| Formula | Symmetry | System | Theory | Remark | Result |
|---|---|---|---|---|---|
| LaGaCu2O4 | P-3m1 | Mg replacing Cu | ML-r²SCAN with HSE06 band edges | further charges may be stable | (+1/0) thermodynamic transition level above the valence band edge 2.2 eV |
| GaSF | P4/nmm | Ga interstitial | ML-r²SCAN with HSE06 band edges | further charges may be stable | (+1/0) thermodynamic transition level above the valence band edge 3.2 eV |
| Zn2CuCo2Lu | Cmmm | - | ML-PBEsol | - | ρ(300 K) 19 micro-ohm cm |
| La0.9Ti0.1O1.13N0.28 deposited on SiGe3 | - | - | ML-r²SCAN with hybrid band edges | a learned potential made the glass; this method failed a lab check | conduction-edge offset (insulator relative to the semiconductor) 1.7 eV |
| Ru7Cu11Ge2 | P1 | (001) surface plane | ML-BEEF-vdW, on RPBE's structures | - | energy of adsorption Ead of oxygen at the BEEF-vdW level 0.6 eV |
| Y5RhPd2 | Pbam | (041) surface | ML-r2SCAN | - | work function φ 3.2 eV |
| Al7Fe5Tm | Imm2 | - | ML-r2SCAN | - | Drude plasma energy ħΩ_p 3.3 eV |
| Li2Mn3(BO3)3 | P1 | - | ML-r²SCAN+U | - | shear elastic modulus 36 GPa |